Surrogate-model predictions

- monoclinic HfO2, nearest-neighbor pair of a K atom at an interstitial site and a Si_Hf substitution: estimated HSE06 stabilization energy of the pair in Si_Hf(-2) + K_i(+1) → Si_Hf–K_i(-1) 1.38 eV